{"formula": "La2Co2Cl", "sg": "P-6m2", "case": "(10-11) surface", "xc": "ML-BEEF-vdW, on RPBE's structures", "BEEF-vdW hydrogen adsorption energy E_ads [eV]": -0.56}
{"formula": "Ba9Ca2Ac9Ni4", "sg": "Cm", "case": "(20-1) surface", "xc": "ML-BEEF-vdW, on RPBE's structures", "E_ads of OH (BEEF-vdW) [eV]": -2.23}